Estimates, from a fitted model

Columns: ML-estimated bulk modulus [GPa]; ML-estimated volume per atom [Å³]
CaSe2O7 = 36 14.9
EuC4 (P4/mbm) = 90 12.8
ZnTe4Bi2 = 33 32
Mg0.0664Pd0.0136Pt0.99Se2 = 53 20
Zn(ClO3)2 = 21 14.3
Li0.88Nb3O0.12N3.88 = 270 10.2
SrLi15Tl3O13 = 80 10.6
NdSe16O44 = 22 15.5